Predictions of a model fitted to DFT for real and hypothetical materials.

crystal & symmetry & method & reflectivity for light of wavelength 450 nm [%] \\
\hline
orthorhombic NbMoCo intermetallic & No. 70 & ML-r²SCAN & 59 \\
cubic cobalt germanide Co₇Ge & No. 225 & ML-r²SCAN & 56 \\
Ca4Zn3In3GaNi2 & P1 & ML-r²SCAN & 57 \\
tetragonal potassium iridium phosphide K₃Ir₄P₄ & No. 139 & ML-r2SCAN+rVV10 & 32 \\
tetragonal Ba₂SiPt₃Bi₄ & No. 115 & ML-r2SCAN+rVV10 & 45 \\
BaPt2ZnIn & R-3m & ML-r²SCAN & 46 \\
rock-salt TmN & - & ML-r²SCAN & 23 \\
Al7Ga7Au2 & P31m & ML-r²SCAN & 80 \\
monoclinic barium ruthenium silicide BaRu₃Si₂ & No. 12 & ML-r²SCAN & 46 \\
monoclinic Ta₃Au₂ intermetallic & No. 8 & ML-r²SCAN & 51 \\
monoclinic rhodium iridium selenide Rh₂IrSe₆ & No. 12 & ML-r²SCAN & 50 \\
TiMnPt2 & P4/mmm & ML-r²SCAN & 58 \\